Machine-learning estimates, not calculations

With estimated HSE06, we obtain for Si on Hf's site next to interstitial vanadium (V, which isn't a vacancy) in monoclinic HfO2 (space group P21/c) (remark: shallow levels aren't counted) a (0/+) thermodynamic transition level above the valence band edge of 3.95 eV.
Calculations on a Ti atom occupying a Ga lattice site complexed with an Al atom occupying a Ga lattice site in GaN with ML-predicted HSE06 (remark: shallow levels aren't counted) yield a (0/+) thermodynamic transition level above the valence band edge of 2.85 eV.
Calculations on a W atom occupying a Si lattice site complexed with a vanadium atom occupying a Si lattice site in 4H-SiC with ML-estimated HSE06 (remark: shallow levels aren't counted) yield a (+/2+) thermodynamic transition level above the valence band edge of 0.79 eV.
With ML-HSE06, we obtain for the H interstitial complexed with an As atom occupying an Al lattice site in θ-Al₂O₃ (remark: shallow levels aren't counted) a (3−/−) thermodynamic transition level above the valence band edge of 6.38 eV.
Calculations on N on C's site next to interstitial Ni in C (space group Fd-3m) with ML-HSE06 (remark: shallow levels aren't counted) yield an acceptor ionization energy (−/0) of 4.32 eV.
With ML-HSE06, we obtain for Li on Zr's site next to a vacancy of O in monoclinic ZrO2 (space group P21/c) (remark: shallow levels aren't counted) a (−/+) thermodynamic transition level above the valence band edge of 1.36 eV.
Calculations on a native O interstitial complexed with a Be atom occupying a Si lattice site in quartz (SiO₂) (space group P3₂21, #154) with ML-predicted HSE06 (remark: shallow levels aren't counted) yield an acceptor ionization energy (−/0) of 2.65 eV.
Calculations on the Cl interstitial complexed with a Zr atom occupying an Al lattice site in AlN with estimated HSE06 (remark: shallow levels aren't counted) yield a (+/2+) thermodynamic transition level above the valence band edge of 2.36 eV.